Er$_{6}$Tm$_{3}$TeS$_{2}$ (No. 123) by ML-r2SCAN -> absorption of a small sphere in water (700 to 1350 nm) 6.7 μm²/μm³
ErSeBr (Pmmn) by ML-r²SCAN+rVV10 -> hole density of states mass 1.2 m_e
RbSb2N7O6 (P-1) by ML-r2SCAN -> cohesive energy 4.1 eV/atom
Ba$_{2}$Ni$_{2}$CuMgF$_{14}$ (No. 15) by ML-r²SCAN shifted to the HSE06 gap -> efficiency of an ideal solar cell 0.5 μm thick by direct absorption 23 %
film of CuAl on AlGaN$_{2}$(0001) by ML-r²SCAN with HSE06 band edges (remark: this method failed a lab check) -> hole barrier 2.6 eV
La$_{2}$GeSe$_{4}$ (No. 227) by ML-r²SCAN+rVV10 -> isochoric specific heat at 298 K 0.26 J/(g K)
LiAsTeO$_{6}$ (No. 102) by ML-r²SCAN+rVV10 -> Young's modulus 272 GPa
Cs$_{2}$LiBi$_{2}$Br$_{9}$ (No. 164) by ML-r²SCAN+rVV10 shifted to the HSE06 gap -> refractive index at long wavelengths 2.1
Ce(SbO$_{4}$)F (No. 2) by ML-r2SCAN -> strongest infrared line 590 cm-1
LaHfPd2 (P4/mmm) by ML-r2SCAN -> resistivity times mean free path along worst axis 17 ×10⁻¹⁶ Ω m²
MgSi8Te2 (C2/m) by ML-r2SCAN -> elastic constant (C44) 31 GPa
CsSb$_{5}$S$_{8}$ (No. 8) by ML-r²SCAN+rVV10 and r²SCAN -> largest shear d 48 pC/N